Estimates for ideal, clean interfaces

According to ML-r²SCAN+rVV10, Fm-3m Cu(100) on Im-3 IrSb3(110) (remark: this method failed a lab check: work of separation) has a W_sep of 2.05 J/m2.

At the ML-r²SCAN+rVV10 level, the cubic LaPb3 (110)/fcc Ag (110) interface shows a W_sep of 1.55 J/m2.

At the ML-r²SCAN+rVV10 level, the cubic V3Sb (110)/cubic Fe (110) interface shows a W_sep of 5.35 J/m2.

According to ML-r²SCAN+rVV10, I4/mcm Ta2Si(112) on R-3m GeSb2Te4(0001) (remark: this method failed a lab check: work of separation) has a W_sep of 2.07 J/m2.

According to ML-r²SCAN+rVV10, the MAX-phase Zr2InN (0001)/AlB2-type ThNi2 (10-10) interface has a W_sep of 4.58 J/m2.

According to ML-r²SCAN+rVV10, the tetragonal MoSi2 (001)/cubic Sc2O3 (100) interface (remark: this method failed a lab check: work of separation) has a W_sep of 1.61 J/m2.

At the ML-r²SCAN+rVV10 level, the zinc-blende BeTe (110)/tetragonal CuAlSe2 (110) interface shows a W_sep of 1.18 J/m2.

At the ML-r²SCAN+rVV10 level, the cubic ScPd3 (100)/cubic PbTe (100) interface (remark: this method failed a lab check: work of separation) shows a W_sep of 1.79 J/m2.

At the ML-r²SCAN+rVV10 level, the trigonal SrMg2As2 (0001)/tetragonal MgH2 (100) interface shows a W_sep of 0.55 J/m2.

At the ML-r²SCAN+rVV10 level, P4mm PbTiO3(210) on Fm-3m Li2S(110) shows a W_sep of 0.94 J/m2.

According to ML-r²SCAN+rVV10, Pm-3m TmAu(100) on Pnma Ba3GeO(010) (remark: this method failed a lab check: work of separation) has a W_sep of 1.34 J/m2.

According to ML-r²SCAN+rVV10, the tetragonal TaP (001)/tetragonal TiSb2 (101) interface has a W_sep of 3.48 J/m2.

According to ML-r²SCAN+rVV10, the cubic LuMg (111)/cubic TaIr3 (111) interface has a W_sep of 3.95 J/m2.

At the ML-r²SCAN+rVV10 level, C2/m Ni3Sn4(001) on P63/mmc Be(10-11) shows a W_sep of 2.34 J/m2.

According to ML-r²SCAN+rVV10, the hexagonal SrPd5 (10-10)/tetragonal Mo2B (001) interface has a W_sep of 4.41 J/m2.

At the ML-r²SCAN+rVV10 level, Fm-3m Rh(111) on Fm-3m TaC(100) shows a W_sep of 3.64 J/m2.

At the ML-r²SCAN+rVV10 level, the cubic LaCd (100)/tetragonal V3B2 (100) interface shows a W_sep of 2.94 J/m2.

According to ML-r²SCAN+rVV10, the cubic TmAu (111)/rhombohedral KErTe2 (10-14) interface (remark: this method failed a lab check: work of separation) has a W_sep of 1.28 J/m2.

According to ML-r²SCAN+rVV10, P-3m1 Co2AlSi2(01-11) on I41/amd YSi2(101) has a W_sep of 2.33 J/m2.

According to ML-r²SCAN+rVV10, the B2 HoRh (111)/tetragonal Zr2Ni (110) interface has a W_sep of 4.02 J/m2.

At the ML-r²SCAN+rVV10 level, the trigonal Ni2In3 (0001)/B2 TiTc (110) interface shows a W_sep of 2.75 J/m2.

At the ML-r²SCAN+rVV10 level, P63/mmc CuS(0001) on P41212 TeO2(110) (remark: this method failed a lab check: work of separation) shows a W_sep of 0.64 J/m2.

At the ML-r²SCAN+rVV10 level, the C15 YNi2 (111)/rhombohedral Sb2Te3 (0001) interface (remark: this method failed a lab check: work of separation) shows a W_sep of 2.03 J/m2.

At the ML-r²SCAN+rVV10 level, the body-centered tetragonal In (110)/tetragonal CuGaSe2 (101) interface (remark: this method failed a lab check: work of separation) shows a W_sep of 0.76 J/m2.